Neural-network predictions

When Ra2Sr2Cr2NO7 (space group P-1) is calculated with ML-r2SCAN+U, the hole mass is 12.1 m_e.
We ran ML-r2SCAN on Re₂Rb₄O₉ (space group Pban) and found that its electronic permittivity by r2SCAN is 2.83.
When a Na(110)/MoB₂(01−12) (rhombohedral MoB₂ type) stack is calculated with ML-r2SCAN+rVV10 (remark: this method failed a lab check), the work of separation is 1.61 J/m².
We ran ML-r2SCAN on Rh₅Ba₈ (space group Pm-3m) and found that its shear modulus is 10.4 GPa.
When Sb_Te in FeMg₂AgTe₄ (space group I-42m) (optimal growth conditions for forming the defect) is calculated with ML-r2SCAN+rVV10 with HSE06 band edges (remark: further charges may be stable), the formation energy with Fermi level in mid gap is 1.53 eV.
We ran ML-r2SCAN+rVV10 on a neutral Hg vacancy in Rb2HgSnTe4 (space group I-42m) (Hg-rich) and found that its formation energy is 1.75 eV.
We ran ML-r2SCAN+rVV10, without spin-orbit coupling, over all directions on Ga₂Ge₂S₅ (space group P-3m1) and found that its mean electron effective mass is 0.35 m_e.
When Cu₃GaHf₂ (space group R-3m) is calculated with ML-r2SCAN, the shear modulus is 75 GPa.
When Zr9In2Cu3NiRu (space group P21/m) is calculated with ML-r2SCAN, the bulk modulus is 117 GPa.
When amorphous S₄₅Si₂₈Te₁₄Ag₁₃ is calculated with ML-r2SCAN with HSE06's shift (remark: a learned potential made the glass; this method failed a lab check), the predicted Tauc gap is 1.69 eV.
We ran ML-r2SCAN+D3 on amorphous Se₅₉Te₂₃As₁₄Si₄ (remark: a learned potential made the glass) and found that its predicted gap without tail states is 1.33 eV.
When Na_Cd in MoCd₂₈Zn₇Se₃₈ (space group P1) (optimal growth conditions for forming the defect) is calculated with ML-r2SCAN+rVV10 with HSE06 band edges (remark: further charges may be stable), the formation energy with Fermi level in mid gap is 0.58 eV.
We ran ML-r2SCAN on La2Cu4AgSn3 (space group P-4m2) and found that its predicted band gap is 0.00 eV.
When Al₃Na₂Cs₅S₈ (space group C2/c) is calculated with ML-HSE06, the electronic permittivity is 3.42.
When Al_Y in Al₅Y₃O₁₂ (space group Ia-3d) is calculated with ML-HSE06 (remark: further charges may be stable), the transition level above valence band (+1/0) is 1.02 eV.
We ran ML-r2SCAN on CdBa₂Ge₂O₇ (space group P-42₁m) and found that its shear modulus is 30.4 GPa.
When Am₃Na₂O₆ (space group C2/m) is calculated with ML-r2SCAN, the predicted band gap is 0.00 eV.
When the (20-21) facet of Zn₄Hf₂Cl₃ (space group P6/mmm) is calculated with ML-r2SCAN, the surface energy is 0.35 J/m2.
When the AlP₀.₂₅As₀.₇₅–In₀.₆₈₇₅Ga₀.₃₁₂₅As₀.₁₈₇₅P₀.₈₁₂₅ heterointerface, pseudomorphic on Si(110) is calculated with ML-HSE06+SOC (remark: this method failed a lab check), the hole barrier from the first layer into the second is -0.47 eV.
When the (201) facet of Ru₂La₂Si (space group P4/mbm) is calculated with ML-RPBE, the adsorption energy of OH by RPBE is -1.37 eV.
We ran ML-r2SCAN on neutral V_Pu in Ga₁₆Fe₃Pu₄ (space group P4/mmm) (plutonium chemical potential at its upper limit) and found that its formation energy is 2.69 eV.
We ran ML-HSEsol on Y₁₆CuGe₇Te₃₂ (space group P-43m) and found that its predicted band gap is 0.00 eV.
When Nb₂GaC(0001) on SnO₂(100), fit 2 is calculated with ML-r2SCAN+rVV10 with HSE06 band edges (remark: this method failed a lab check), the electron barrier is -0.52 eV.
When ZrAl₂O₅ (space group P-1) is calculated with ML-DD-RSH-CAM with spin-orbit coupling, the predicted band gap is 7.44 eV.
When RuCoSi₂ (space group Cmcm) is calculated with ML-r2SCAN, the predicted band gap is 0.00 eV.
When Ca0.5Pb0.5Sn0.75Ti0.25O3/Sr0.5Ca0.5HfO3 on Ba0.5Ca0.5Hf0.75Ge0.25O3(001) is calculated with an ML model of a dielectric-dependent hybrid+SOC (remark: this method failed a lab check), the electron barrier from the first layer into the second is 1.50 eV.
When amorphous C₃₈Te₃₄Ge₂₈ is calculated with ML-r2SCAN+rVV10 (remark: a learned potential made the glass), the formation energy is -0.02 eV/atom.
When ZrO₂ with a largely disordered Al₃Pb overlayer, interfacial oxygen 4.5 nm⁻² is calculated with ML-r2SCAN (remark: a learned potential made the glass), the unrelaxed work of separation is 3.01 J/m².
We ran ML-r2SCAN on V₂Cr₂NaS₈ (space group Imm2) (remark: without LO-TO splitting) and found that its highest zone-center phonon frequency is 427 cm-1.
We ran ML-r2SCAN on the (210) surface of MgCd3Se4 (space group P-43m) and found that its surface energy is 0.59 J/m2.
When the (101) facet of TaTbO₄ (space group I4₁/amd) is calculated with ML-r2SCAN (remark: 4f levels left out), the ionization energy is 6.15 eV.
When the In₀.₃₁₂₅Ga₀.₆₈₇₅As₀.₃₁₂₅Sb₀.₆₈₇₅–Ga₀.₈₁₂₅In₀.₁₈₇₅Sb heterointerface, pseudomorphic on InP(001) is calculated with ML-HSE06+SOC (remark: this method failed a lab check), the hole barrier from the first layer into the second is -0.22 eV.